Machine-learning estimates for real and hypothetical materials:

Y$_{8}$Al$_{7}$CO$_{20}$ (P2$_{1}$/c), (100) surface, from the bulk band edges by ML-HSE → ionization potential 3.62 eV